Task: estimate the ML-r²SCAN+rVV10 result for MoSSe monolayer (S side down) on a Tl (10-10) electrode.
Answer: unrelaxed interfacial cleavage energy 0.47 J/m^2

Task: estimate the ML-r²SCAN+rVV10 result for SnS2 monolayer on a Cu (111) electrode.
Answer: unrelaxed interfacial cleavage energy 1.96 J/m^2

Q: What does ML-r²SCAN+rVV10 give for MoSi2N4 monolayer on a Sn (100) electrode?
A: The unrelaxed interfacial cleavage energy is 0.32 J/m^2.

Q: What does ML-r²SCAN+rVV10 give for WSSe monolayer (S side down) on a Pd (111) electrode?
A: The unrelaxed interfacial cleavage energy is 1.32 J/m^2.

Q: What does ML-r²SCAN+rVV10 give for PtTe2 monolayer on an Os (0001) electrode?
A: The unrelaxed interfacial cleavage energy is 1.83 J/m^2.

Q: What does ML-r²SCAN+rVV10 give for monolayer WSe2 on TaC(100)?
A: The unrelaxed interfacial cleavage energy is 0.60 J/m^2.

Task: estimate the ML-r²SCAN+rVV10 result for MoSe2 monolayer on a TaSe2 electrode.
Answer: unrelaxed interfacial cleavage energy 0.32 J/m^2

Task: estimate the ML-r²SCAN+rVV10 result for WSe2 monolayer on a Ni (111) electrode.
Answer: unrelaxed interfacial cleavage energy 1.07 J/m^2

Q: What does ML-r²SCAN+rVV10 give for PdS2 monolayer on a TaC (100) electrode?
A: The unrelaxed interfacial cleavage energy is 1.19 J/m^2.

Task: estimate the ML-r²SCAN+rVV10 result for PtSe2 monolayer on a PtTe electrode.
Answer: unrelaxed interfacial cleavage energy 0.35 J/m^2

Task: estimate the ML-r²SCAN+rVV10 result for monolayer BiOCl on Pt(110).
Answer: unrelaxed interfacial cleavage energy 0.72 J/m^2

Task: estimate the ML-r²SCAN+rVV10 result for MoSi2N4 monolayer on a RuO2 (110) electrode.
Answer: unrelaxed interfacial cleavage energy 0.39 J/m^2

Q: What does ML-r²SCAN+rVV10 give for monolayer SnS2 on Fe(110)?
A: The unrelaxed interfacial cleavage energy is 5.84 J/m^2.

Task: estimate the ML-r²SCAN+rVV10 result for PtTe2 monolayer on a graphite electrode.
Answer: unrelaxed interfacial cleavage energy 0.28 J/m^2

Task: estimate the ML-r²SCAN+rVV10 result for InSe monolayer on a Re (0001) electrode.
Answer: unrelaxed interfacial cleavage energy 2.33 J/m^2

Q: What does ML-r²SCAN+rVV10 give for BiOCl monolayer on a graphite electrode?
A: The unrelaxed interfacial cleavage energy is 0.25 J/m^2.

Task: estimate the ML-r²SCAN+rVV10 result for SnS2 monolayer on a VS2 electrode.
Answer: unrelaxed interfacial cleavage energy 0.24 J/m^2

Q: What does ML-r²SCAN+rVV10 give for PdS2 monolayer on an Os (0001) electrode?
A: The unrelaxed interfacial cleavage energy is 2.79 J/m^2.

Task: estimate the ML-r²SCAN+rVV10 result for monolayer InSe on Mo(111).
Answer: unrelaxed interfacial cleavage energy 4.24 J/m^2

Q: What does ML-r²SCAN+rVV10 give for MoTe2 monolayer on an Au (110) electrode?
A: The unrelaxed interfacial cleavage energy is 0.91 J/m^2.

Task: estimate the ML-r²SCAN+rVV10 result for arsenene monolayer on an Y (10-10) electrode.
Answer: unrelaxed interfacial cleavage energy 5.05 J/m^2

Q: What does ML-r²SCAN+rVV10 give for α-In2Se3 monolayer (octahedral In down) on a TiN (100) electrode?
A: The unrelaxed interfacial cleavage energy is 1.04 J/m^2.

Task: estimate the ML-r²SCAN+rVV10 result for ZrS3 monolayer on an Y (10-10) electrode.
Answer: unrelaxed interfacial cleavage energy 6.20 J/m^2

Q: What does ML-r²SCAN+rVV10 give for monolayer h-BN on NbC(100)?
A: The unrelaxed interfacial cleavage energy is 0.41 J/m^2.

Q: What does ML-r²SCAN+rVV10 give for WSSe monolayer (Se side down) on a PdBi2 electrode?
A: The unrelaxed interfacial cleavage energy is 0.33 J/m^2.

Task: estimate the ML-r²SCAN+rVV10 result for WSe2 monolayer on a W (110) electrode.
Answer: unrelaxed interfacial cleavage energy 1.26 J/m^2

Task: estimate the ML-r²SCAN+rVV10 result for arsenene monolayer on an AuIn2 (111) electrode.
Answer: unrelaxed interfacial cleavage energy 0.49 J/m^2

Task: estimate the ML-r²SCAN+rVV10 result for monolayer HfS2 on HfN(100).
Answer: unrelaxed interfacial cleavage energy 1.98 J/m^2

Q: What does ML-r²SCAN+rVV10 give for Bi2Te3 monolayer on a Sn (101) electrode?
A: The unrelaxed interfacial cleavage energy is 0.41 J/m^2.

Task: estimate the ML-r²SCAN+rVV10 result for WSSe monolayer (Se side down) on a Rh (111) electrode.
Answer: unrelaxed interfacial cleavage energy 1.23 J/m^2

Q: What does ML-r²SCAN+rVV10 give for MoTe2 monolayer on an Al (110) electrode?
A: The unrelaxed interfacial cleavage energy is 0.58 J/m^2.

Q: What does ML-r²SCAN+rVV10 give for h-BN monolayer on a Pd (110) electrode?
A: The unrelaxed interfacial cleavage energy is 0.74 J/m^2.